Surrogate-model predictions for materials that may not exist (not calculations):

crystal	method	dipole potential step across the interface [eV]
orthorhombic KCuO2(110)/cubic SrTiO3(110) junction	ML-r2SCAN+rVV10	-1.97
P63mc ZnO(11-20) on R-3 MgPdF6(0001)	ML-r2SCAN+rVV10	-2.28
orthorhombic Cs2Se3(110)/anosovite-type Ta3N5(001) junction	ML-r2SCAN+rVV10	-0.99
trigonal Se(10-10)/tetragonal BaMoO4(101) junction	ML-r2SCAN+rVV10	0.47
tetragonal Th2N2Te(101)/cubic Rb2TeCl6(111) junction	ML-r2SCAN+rVV10	-0.59
rhombohedral Sb2Te2Se(0001)/tetragonal CdSnP2(100) junction	ML-r2SCAN+rVV10	-0.26
trigonal AgScSe2(10-12)/orthorhombic Sr2Sn(100) junction	ML-r2SCAN+rVV10	2.17
ReO3-type ScF3(110)/trigonal MgBr2(0001) junction	ML-r2SCAN+rVV10	0.23
P63/mmc GaS(0001) on Cmc21 Ag5SbS4(010), fit 2	ML-r2SCAN+rVV10	-0.13
NaCl-type KH(100)/PbFCl-type LaSF(001) junction	ML-r2SCAN+rVV10	-1.18
α-Tl(10-11)/monoclinic Y2SiO5(20-1) junction	ML-r2SCAN+rVV10	0.50
trigonal GeO2(10-10)/cubic SrTiO3(100) junction	ML-r2SCAN+rVV10	2.09
Pna21 BeSiN2(010) on Ia-3 Lu2O3(110)	ML-r2SCAN+rVV10	2.56
hexagonal MoN(10-10)/NaCl-type NdN(100) junction	ML-r2SCAN+rVV10	1.72
hexagonal PbI2(0001)/orthorhombic Ba2ZnSb2(010) junction	ML-r2SCAN+rVV10	0.82
tetragonal W2B(001)/cubic Si(110) junction, lattice match 2	ML-r2SCAN+rVV10	0.25